Surrogate-model predictions

We ran ML-estimated HSE06 hybrid DFT on interstitial B next to interstitial F in h-BN [P63/mmc] and found that its Eb for Fermi level in the middle of the gap (isolated defects minus complex) is 2.32 eV.